According to ML-r2SCAN+rVV10, CuIn₂AsTe₂ (I4̄m2) has an average linear thermal expansion coefficient at room temperature of 7.2 10⁻⁶/K.

According to ML-r2SCAN, quasi-harmonic to first order, La4Sn2CN (P1) has a mean linear thermal expansion coefficient at room temperature from r2SCAN of 9.6 10⁻⁶/K.

At the ML-DFT (r2SCAN) level, Rh₂Ge (Pnma) shows an average linear thermal expansion coefficient at room temperature of 9.7 10⁻⁶/K.

According to ML-DFT (r2SCAN), MgP₂O₆ (C2/c) has an average linear thermal expansion coefficient at room temperature of 8.0 10⁻⁶/K.

According to ML-r2SCAN, quasi-harmonic to first order, IrNb2 (P63/mmc) has a mean linear thermal expansion coefficient at room temperature from r2SCAN of 6.3 10⁻⁶/K.

At the ML-r2SCAN+rVV10 level, LiZn2BTe2S2 (R3m) shows an average linear thermal expansion coefficient at room temperature of 8.4 10⁻⁶/K.

According to ML-r2SCAN+rVV10, quasi-harmonic to first order, GeSe (R3m) has a mean linear thermal expansion coefficient at room temperature from r2SCAN of 12.4 10⁻⁶/K.

At the ML-r2SCAN, quasi-harmonic to first order level, Li₃CuTe₅ (Cmcm) shows a mean linear thermal expansion coefficient at room temperature from r2SCAN of 28.4 10⁻⁶/K.